Surrogate-model predictions

We ran ML-HSE06 on the In_Hf-Cr_i complex in monoclinic HfO2 and found that its energy gain upon In_Hf(-1) + Cr_i(+2) → In_Hf–Cr_i(+1) is 0.83 eV.
We ran surrogate HSE06 on Cu on Zr's site next to In on Hf's site in HfZrO4 (space group Pc) (an ordered alloy) and found that its charge-conserving binding energy for Cu_Zr(0) + In_Hf(0) → Cu_Zr–In_Hf(0) is 0.91 eV.
We ran estimated HSE06 on one F atom in an interstitial position and a single N interstitial on neighbouring sites in zincite (ZnO) (remark: shallow levels aren't counted) and found that its 0/-1 thermodynamic level (from VBM) is 1.98 eV.
When an interstitial Be atom immediately neighbouring an empty N lattice site in wurtzite GaN is calculated with ML-HSE06 (remark: shallow levels aren't counted), the E_C − ε(+3/+1) is 1.64 eV.
We ran ML-estimated HSE06 on the Hf_Cu-Te_O pair in Cu2O (space group Pn-3m) and found that its binding energy, neutral complex from neutral partners is 0.38 eV.
We ran surrogate HSE06 on the O interstitial with a single Mn interstitial as its nearest neighbour in 4H-SiC (space group P63mc) and found that its complex binding energy, Mn_i(+2) + O_i(0) → Mn_i–O_i(+2) is 1.41 eV.
We ran ML-predicted HSE06 on Mn on Al's site next to interstitial H in wurtzite AlN (remark: shallow levels aren't counted) and found that its transition level below conduction band (+1/0) is 4.07 eV.
We ran ML-estimated HSE06 on the first-neighbour pair formed by the Si-on-Zr substitution and a single N interstitial in baddeleyite (ZrO2) (remark: shallow levels aren't counted) and found that its E_C − ε(+3/+2) is 3.68 eV.
When a V_Te vacancy beside Be in place of one Zn atom in ZnTe (space group F-43m) is calculated with estimated HSE06 (remark: shallow levels aren't counted), the depth of the +2/0 level below the CBM is 1.17 eV.
We ran surrogate HSE06 on interstitial Cr adjacent to an interstitial Na atom in diamond cubic Si (space group Fd-3m) and found that its binding energy (positive if they attract) (between neutral defects) is 0.3 eV.
When the Na_Al-Na_Al pair in zinc-blende AlAs is calculated with ML-predicted HSE06 (remark: shallow levels aren't counted), the (-1/-2) level measured from the valence band maximum is 0.79 eV.
When the Be interstitial paired with an extra H atom between lattice sites at nearest-neighbour distance in anatase TiO2 is calculated with ML-predicted HSE06, the binding energy of the complex formed via Be_i(+2) + H_i(+1) → Be_i–H_i(+3) is -0.12 eV.
We ran ML-predicted HSE06 on a single As atom replacing In adjacent to a single N atom replacing P in zinc-blende InP and found that its energy lowering upon pairing, As_In(+1) + N_P(0) → As_In–N_P(+1) is 0.28 eV.
We ran ML-estimated HSE06 on Be on the Al site paired with C on the Al site in θ-Al2O3 (remark: shallow levels aren't counted) and found that its position of the +2/+1 level above the VBM is 0.13 eV.
When C on Ga's site next to W on Ga's site in In0.5Ga0.5As, with In and Ga in alternate (001) planes (the real alloy is mostly random) is calculated with estimated HSE06, the binding energy for all-neutral constituents is -0.06 eV.
When a silver atom occupying a lanthanum site paired with a nickel atom at an interstitial site in rhombohedral LaAlO3 is calculated with estimated HSE06, the energy gain upon Ag_La(-1) + Ni_i(+2) → Ag_La–Ni_i(+1) is 1.97 eV.